{"compound": "Sr3CaAu", "space_group": "Pm-3m", "method": "ML-r²SCAN", "elastic constant (C12) [GPa]": 13}
{"compound": "InSb₄F₁₃", "space_group": "I-4", "method": "ML-r²SCAN", "elastic constant (C12) [GPa]": 14}
{"compound": "Ga₆CAl", "space_group": "Pm-3", "method": "ML-r²SCAN", "elastic constant (C12) [GPa]": 49}
{"compound": "Al12SiNi46Pt3O", "space_group": "P312", "method": "ML-r²SCAN", "elastic constant (C12) [GPa]": 159}
{"compound": "BaLaRh₂Au₄", "space_group": "R-3m", "method": "ML-r²SCAN", "elastic constant (C12) [GPa]": 83}
{"compound": "InBiMo₃O₉", "space_group": "P-6m2", "method": "ML-r²SCAN", "elastic constant (C12) [GPa]": 143}
{"compound": "Sc₄Si₆IrPt", "space_group": "Pmm2", "method": "ML-r²SCAN", "elastic constant (C12) [GPa]": 92}
{"compound": "SrY₄Ga₆Ge₆Pd₈", "space_group": "Immm", "method": "ML-r²SCAN", "elastic constant (C12) [GPa]": 76}
{"compound": "Ni₁₂GaSi₃", "space_group": "P4/mmm", "method": "ML-r²SCAN", "elastic constant (C12) [GPa]": 176}
{"compound": "La₅Zn₄Al", "space_group": "R3m", "method": "ML-r²SCAN", "elastic constant (C12) [GPa]": 33}
{"compound": "CaNi₄Si₄", "space_group": "P4₂/n", "method": "ML-r²SCAN", "elastic constant (C12) [GPa]": 108}
{"compound": "Y₆Mg₅Al", "space_group": "Cmmm", "method": "ML-r²SCAN", "elastic constant (C12) [GPa]": 0}
{"compound": "germanium disulfide (GeS₂)", "space_group": "Fdd2", "method": "ML-r2SCAN+rVV10 and r2SCAN", "elastic constant (C12) [GPa]": 13}
{"compound": "CaZr₂Rh₂", "space_group": "I4/mmm", "method": "ML-r²SCAN", "elastic constant (C12) [GPa]": 92}
{"compound": "Ca3Bi11", "space_group": "Pm-3m", "method": "ML-r2SCAN+rVV10", "elastic constant (C12) [GPa]": 41}
{"compound": "Zr₅Si₃Ag₃As₄", "space_group": "C2/m", "method": "ML-r²SCAN", "elastic constant (C12) [GPa]": 79}